(101)-oriented I2 Sr1 surface (Pnma), from the bulk band edges; ML-hybrid DFT (HSE06); ionization potential (IP): 7.19 eV
(10-1)-oriented O15 Se8 surface (C2), from the bulk band edges; ML-hybrid DFT (HSE06); ionization potential (IP): 7.55 eV